Machine-learning estimates for materials that may not exist (not first-principles results).

formula & method & remark & density ρ [g/cm³] \\
\hline
a-Hf$_{0.68}$Al$_{0.27}$Ti$_{0.05}$O$_{1.865}$ & ML-r2SCAN+rVV10 & a learned potential made the glass & 7.91 \\
amorphous As34Te44S22 & ML-r2SCAN+rVV10 & a learned potential made the glass & 4.77 \\
amorphous Sn5P5Te73S17 & ML-r2SCAN+rVV10 & a learned potential made the glass & 5.23 \\
a-SiGeCaO$_{x}$N$_{y}$ (Si:Ge:Ca = 70:16:14, O:N = 78:22) & ML-r2SCAN+rVV10 & a learned potential made the glass & 2.88 \\
a-SrO & ML-r2SCAN+rVV10 & a learned potential made the glass & 4.39 \\
amorphous Si53La25Hf12Ti10 oxide & ML-r2SCAN+rVV10 & a learned potential made the glass & 4.42 \\
a-In$_{0.86}$Ti$_{0.14}$O$_{1.57}$ & ML-r2SCAN+rVV10 & a learned potential made the glass & 6.53 \\
a-W$_{0.28}$Se$_{0.72}$ & ML-r2SCAN+rVV10 & a learned potential made the glass & 6.47 \\